Values estimated by a neural network for possibly hypothetical materials (not simulated directly):

ML-DFT-r2SCAN predicts that the FeNiGa2(112) surface (P4/mmm) has an Ead of H using r²SCAN of -0.49 eV.
an ML model of the study of adsorption in HSE06+D4 (starting from r²SCAN's structures) gives the Zr5Si3(0001) surface (P6_3/mcm) an O* adsorption energy ΔE_ads (hybrid DFT, HSE06+D4) of -3.66 eV.
ML-RPBE predicts that the (0001) surface of Pt5Ag (P-3m1) has a ΔE_ads(CO) at the RPBE level of -1.21 eV.
ML-RPBE predicts that the Ir7Si(111) surface (Fm-3m) has a H adsorption energy (RPBE) of -0.40 eV.